Estimates from a network trained on simulations for materials that may not exist (not simulated directly).

Q: What does ML-r2SCAN give for orthorhombic CuMgPt2O6 (Cmmm)?
A: The elastic constant (C13) is 120 GPa.